Formula	Functional	Remark	Density (d) [g/cm³]
non-crystalline B$_{0.58}$Ti$_{0.33}$Bi$_{0.09}$O$_{1.665}$	ML-r2SCAN+rVV10	a learned potential made the glass	3.46
non-crystalline Ba$_{0.6}$Y$_{0.4}$O$_{1.2}$	ML-r2SCAN+rVV10	a learned potential made the glass	5.26
amorphous Si67Zr33 oxide	ML-r2SCAN+rVV10	a learned potential made the glass	3.14
non-crystalline Zr$_{0.43}$Al$_{0.38}$Hf$_{0.19}$O$_{1.81}$	ML-r2SCAN+rVV10	a learned potential made the glass	5.64
amorphous Ti89Ca11 oxide	ML-r2SCAN+rVV10	a learned potential made the glass	3.84
amorphous Ba45Fe36Al19 oxide	ML-r2SCAN+rVV10	a learned potential made the glass	4.88
amorphous Hf42Al28Y15Si15 oxynitride with 37% N	ML-r2SCAN+rVV10	a learned potential made the glass	6.57
non-crystalline Ta$_{0.63}$La$_{0.19}$Si$_{0.18}$O$_{2.22}$	ML-r2SCAN+rVV10	a learned potential made the glass	6.58
amorphous In55Se25Fe15Si5 oxide	ML-r2SCAN+rVV10	a learned potential made the glass	5.77
amorphous K48Si34Ge18 oxide	ML-r2SCAN+rVV10	a learned potential made the glass	2.75
non-crystalline Zn$_{0.5}$Zr$_{0.35}$Hf$_{0.15}$O$_{1.5}$	ML-r2SCAN+rVV10	a learned potential made the glass	6.30
a-Zr$_{0.55}$Co$_{0.45}$	ML-DFT-r2SCAN	a learned potential made the glass	7.44
non-crystalline Ge$_{0.29}$Te$_{0.66}$Se$_{0.05}$	ML-r2SCAN+rVV10	a learned potential made the glass	5.33
non-crystalline Al$_{0.53}$Y$_{0.4}$Si$_{0.07}$O$_{1.535}$	ML-r2SCAN+rVV10	a learned potential made the glass	4.00
a-Fe$_{0.51}$Al$_{0.35}$Cu$_{0.14}$	ML-DFT-r2SCAN	a learned potential made the glass	6.02
non-crystalline In$_{0.25}$Sb$_{0.04}$Te$_{0.71}$	ML-r2SCAN+rVV10	a learned potential made the glass	5.77
amorphous Pt58Ir42 oxynitride with 67% N	ML-r2SCAN+rVV10	a learned potential made the glass	10.30
amorphous Zn70Si21W9 oxide	ML-r2SCAN+rVV10	a learned potential made the glass	5.05
a-W$_{0.78}$Ni$_{0.22}$	ML-DFT-r2SCAN	a learned potential made the glass	16.65
non-crystalline In$_{0.9}$P$_{0.1}$O$_{1.6}$	ML-r2SCAN+rVV10	a learned potential made the glass	6.46
non-crystalline Zn$_{0.44}$Mg$_{0.31}$Al$_{0.18}$Sn$_{0.07}$O$_{1.16}$	ML-r2SCAN+rVV10	a learned potential made the glass	4.43
non-crystalline Si$_{0.31}$As$_{0.25}$Se$_{0.44}$	ML-r2SCAN+rVV10	a learned potential made the glass	3.56
non-crystalline Ge$_{0.69}$Si$_{0.19}$Se$_{0.12}$	ML-r2SCAN+rVV10	a learned potential made the glass	4.74
non-crystalline Hf$_{0.53}$Ba$_{0.23}$Y$_{0.14}$Al$_{0.1}$O$_{1.65}$	ML-r2SCAN+rVV10	a learned potential made the glass	7.11
non-crystalline Ta$_{0.93}$Al$_{0.07}$O$_{2.43}$	ML-r2SCAN+rVV10	a learned potential made the glass	7.25
non-crystalline HfZrAlO$_{x}$N$_{y}$ (Hf:Zr:Al = 50:29:21, O:N = 41:59)	ML-r2SCAN+rVV10	a learned potential made the glass	7.60
non-crystalline Zn$_{0.8}$Sn$_{0.11}$Si$_{0.09}$O$_{1.2}$	ML-r2SCAN+rVV10	a learned potential made the glass	5.42
amorphous Si56Ge24Zr20 oxide	ML-r2SCAN+rVV10	a learned potential made the glass	3.09
amorphous Ta67Nb24Si9 oxide	ML-r2SCAN+rVV10	a learned potential made the glass	6.18
non-crystalline Ge$_{0.08}$Sb$_{0.07}$Te$_{0.77}$S$_{0.08}$	ML-r2SCAN+rVV10	a learned potential made the glass	5.46
non-crystalline Si$_{0.87}$Nb$_{0.13}$O$_{2.065}$	ML-r2SCAN+rVV10	a learned potential made the glass	2.48
a-Co$_{0.64}$Zr$_{0.16}$B$_{0.2}$	ML-DFT-r2SCAN	a learned potential made the glass	7.91